Within ML-r²SCAN with HSE06's shift, amorphous (TiO2)0.68(BaO)0.32 (remark: a learned potential made the glass; this method failed a lab check) is found to have a predicted Tauc gap of 4.41 eV.
Within ML-r²SCAN, Ti5GeSb2 [I4/mcm] is found to have a bulk modulus of 129 GPa.
Within ML-r²SCAN+rVV10, amorphous Si42Al35B15P8 oxide (remark: a learned potential made the glass) is found to have a formation energy of -2.91 eV/atom.
Within ML-r²SCAN, quasi-harmonic to first order, Ca2SnS4 [I-42m] is found to have a mean linear thermal expansion at 300 K by r2SCAN of 11.1 10⁻⁶/K.
Within ML-RPBE, the (10-10) BaGa12O19 surface [P6_3mc] is found to have an adsorption energy of H by RPBE of -0.79 eV.
Within ML-r²SCAN+rVV10 with HSE06 band edges, the Sc(0001)–ZrO2(001) (tetragonal zirconia type) interface is found to have an electron barrier of 0.83 eV.
MgSc2HfO6 [P21] was studied in ML-r²SCAN, where its shear modulus equals 86 GPa.
TiAl(101)/As2Te3(100) was studied in ML-r²SCAN+rVV10 with HSE06 band edges (remark: this method failed a lab check), where its electron barrier equals 0.18 eV.